Estimates from a network trained on simulations for known or invented materials:

According to ML-r²SCAN, V_Ra (q = 0) in RaCo3O4 (Cmmm) (radium-rich environment) has an E_f of 4.54 eV.
According to ML-r²SCAN, V_Si (q = 0) in MgNi6Si4 (R-3m) (silicon-rich environment) has an E_f of 0.88 eV.
According to ML-r²SCAN, a neutral Zr vacancy in Zr3AlN (Fmm2) (Zr-rich) has an E_f of 3.53 eV.
According to ML-r²SCAN, V_Pd (q = 0) in Pd2B (Pnnm) (palladium-rich environment) has an E_f of 2.03 eV.
According to ML-r²SCAN, V_N (q = 0) in Nb3ZnN (Cmcm) (nitrogen-rich environment) has an E_f of 3.68 eV.
According to ML-r²SCAN, V_Sr (q = 0) in SrSe (Fm-3m) (strontium-rich environment) has an E_f of 7.51 eV.
At the ML-r²SCAN level, V_O (q = 0) in Sr2YMnO5 (P2_1) (oxygen-rich environment) shows an E_f of 4.19 eV.
According to ML-r²SCAN, V_P (q = 0) in GaMo4P8 (F-43m) (phosphorus-rich environment) has an E_f of 2.17 eV.